Estimates, from a fitted model

ML-estimated static dielectric constant
Ca3GeBr2O4 [Pnma] = 8.4
Al1 Mo1 S3 = 10.5
Ca2 O3 = 10.0
Cl27 Cs3 Se4 Zr2 = 6.9
Ca4 Hg1 Mg2 O15 Ti4 = 61
K2Zn2(SeO4)3 = 7.2
I11 Na3 Sn2 = 8.7
Ba2 Br2 Cu1 O2 = 8.9
ZrNb2NiO8 = 24.0
Cr1 Hg1 O6 Sr2 = 12.3
Bi2 Cs3 O12 V3 = 16.2
Cu2 O6 W1 Zn1 = 12.5
Ti0.99V0.01O2 = 61
Cu1 H4 O8 P2 = 5.4
Bi2 O6 S1 = 36.7
Mg4 Nb4 O15 Zn1 = 15.3